crystal	symmetry	case	method	ionization potential [eV]
Ta2VO7	Cmmm, #65	(120) surface plane, from the bulk band edges	ML-HSE06 hybrid DFT	7.7